Estimates, from a fitted model

Columns: ML-estimated Poisson's ratio ν; ML-estimated ΔH_f [eV/atom]; ML-estimated thermal conductivity κ [W/(m K)]; ML-estimated bulk modulus B [GPa]; ML-estimated linear thermal expansion coefficient [×10⁻⁶ K⁻¹]
TaIn3O7 | 0.31 -2.3 2.61 178 8
Ti3Au0.275Ag0.825C1.8 (P63/mmc) | 0.26 -0.69 20.6 164 9
Ta7In6 | 0.27 -0.05 14.8 141 8
YAgF4 | 0.35 -3.3 1.60 87 17
Ba1.2Sr0.8TbTaO6 | 0.28 -3.5 1.86 141 8.0
RuBr4 | 0.27 -0.39 1.35 11.8 30
K3AuO3 (C2/m) | 0.29 -1.2 1.47 34.5 29
SiAu | 0.35 -0.05 34.0 113 13
HfZrCN | 0.20 -1.6 51 252 6.7
FePdCo | 0.33 -0.10 72 175 13
Ti0.6678Pt0.2862V0.135Cr1.911 | 0.29 -0.20 11.5 198 9
CsF0.97Cl0.03 | 0.32 -2.9 0.78 24.6 34
CrFe2B2 | 0.23 -0.36 18.1 238 10
Ta2S3O14 | 0.26 -2.0 4.55 48.9 12
TaZr | 0.39 -0.04 17.9 128 6.4
Na3Sb11 | 0.31 -0.16 4.94 24.9 21
Ir2NNa4 | 0.29 -0.10 17.7 56 23
Ca4PrGa3O10 | 0.30 -3.0 2.17 111 8.0
AlRe | 0.24 -0.34 43.7 227 7.5
Al2Ni | 0.30 -0.47 91 122 12
Ce3Ni2B2P3 | 0.28 -1.2 5.1 114 12
AgCuAl2Ir4 | 0.31 -0.38 63 229 9
Ti4Cu6Ni3 | 0.32 -0.22 27.2 151 13
Nb0.03Nd0.97 | 0.28 -0.03 9.1 33.1 13